Throughout this document, values are a machine-learned model's estimates of what the named functional would produce, not calculations or measurements. Some random noise has been added.

Entry for the Sc_Si-Br_Si complex in zinc-blende SiGe (atomically ordered alloy): estimated hybrid DFT (HSE06) binding energy (positive if they attract) (between neutral defects) = about 1.6 eV.
The estimated DFT (r2SCAN) number for the separation energy per unit area (after relaxation, impurity kept on the side that minimizes the energy) of a film of Sn(100) on SnO₂(101) (rutile structure) with an amount of sulfur equivalent to 0.92 ML at the interface (remark: not checked against measurements) is 0.6 J/m2.
Using estimated hybrid DFT (HSE06), we find that the binding energy (neutral pair from neutral constituents, energy released on pairing) for the Hf-Hf pair (Hf$_{\mathrm{i}}$–Hf$_{\mathrm{i}}$) in wurtzite AlN (P6$_3$mc) is about -0.1 eV.
Entry for one tellurium atom in place of a host Ge atom at the Ge(100) face beneath a layer of PtGe₂ (remark: an idealized interface): estimated DFT (r2SCAN) segregation energy (best interface site versus semiconductor bulk, negative values favour pile-up) = -2.4 eV.
Property: sequential binding energy (energy with which the preformed neutral cluster holds one further neutral interstitial); system: an extra tungsten atom between lattice sites added to a complex of one vacancy and three Mg on adjoining lattice sites in Si; estimated hybrid DFT (HSE06) value: 1.9 eV.
We report the estimated DFT (r2SCAN) separation energy per unit area (after relaxation, impurity kept on the side that minimizes the energy) for Ag(111) on C-terminated WC(0001) (tungsten carbide structure) with 9.8e14 nitrogen atoms per square centimetre where the two meet (remark: not checked against measurements) as 1.3 J/m2.
The binding energy (positive if they attract) (between neutral defects) for the Ag$_\text{i}$–B$_\text{Si}$ center in 4H-silicon carbide, according to estimated hybrid DFT (HSE06), is 4.85 eV.
Q: What is the estimated DFT (r2SCAN) interfacial segregation energy for aluminum on the Si sublattice sitting between the Pd₂Si film and the SiGe(110) surface (remark: an idealized interface)? A: -1.05 eV.
The short answer is that the estimated hybrid DFT (HSE06) E_bind (energy cost of separating the pair) for neutral defects for the iron-vacancy pair (Fe_Ge–Vac_Ge) in α-germanium is about 1.8 eV.
Next is a substitutional barium impurity adjacent to a substitutional manganese impurity in diamond cubic Si, where estimated hybrid DFT (HSE06) puts the binding energy (positive if they attract) (between neutral defects) at about 2.0 eV.
Based on estimated hybrid DFT (HSE06), the binding energy for neutral defects (isolated defects minus complex) for the V_O-Sn_Cu associate in cubic copper(I) oxide (Pn-3m) is estimated at about 0.95 eV.
Our estimated hybrid DFT (HSE06) estimate of the binding energy of the complex (neutral defects, > 0 is attractive) for the As-Cu pair (As_O–Cu_i) in ceria (ceric oxide) (Fm-3m) is 2.24 eV.
Within the estimated hybrid DFT (HSE06) approximation, the capture energy (drop in energy on adding one neutral interstitial to the neutral cluster) for the defect in diamond-cubic Ge (Fd-3m) made by adding an extra hydrogen atom between lattice sites to the Zn3V complex takes the value 2.1 eV.
For Ir(111) on ZrO₂(001) (baddeleyite structure) with 8.7 boron atoms per square nanometre trapped beneath the film (remark: not checked against measurements), we find the estimated DFT (r2SCAN) relaxed work of separation (cost per unit area of detaching the film, with the impurity on the more favourable face) to be 1.86 J/m2.
We report the estimated hybrid DFT (HSE06) E_bind for neutral pair from neutral constituents (positive if bound) for a pair made of As substituting for P and N substituting for P in zinc-blende gallium phosphide as 0.8 eV.
In the case of a Mg–Se defect pair (Mg(Ti)–Se(O)) in tetragonal strontium titanium oxide, the binding energy (positive if they attract) (between neutral defects) from estimated hybrid DFT (HSE06) is 0.77 eV.
The predicted binding energy Eb (> 0 is attractive) for neutral pair from neutral constituents for a defect pair of substitutional selenium on the arsenic site and a cobalt interstitial defect in CuAu-I ordered In0.5Ga0.5As (P-4m2, #115, alloy in an ordered configuration), using estimated hybrid DFT (HSE06), is about 0.40 eV.
